β-Ga₁.₅Al₀.₅O₃/β-AlGa₀.₅In₀.₅O₃ heterojunction grown on β-Al₀.₅Ga₁.₅O₃(−201) by an ML model of a dielectric-dependent hybrid + SOC (remark: this method failed a lab check) → hole barrier from the first layer into the second -0.31 eV
a-Hf₀.₆₉K₀.₁₉Ta₀.₁₂O₁.₇₇₅ by ML-r2SCAN+rVV10 (remark: a learned potential made the glass) → Young's modulus 107 GPa